ML-r2SCAN gives orthorhombic Sr2ScGaS5 (Cmc21) (T/K = 300) a κ-weighted median phonon speed of 2.36 km/s. ML-r2SCAN+U predicts that monoclinic Mg2Sn3O8 (C2/m) has a predicted hydrostatic deformation potential of the gap (dE_g/dlnV) of -4.79 eV.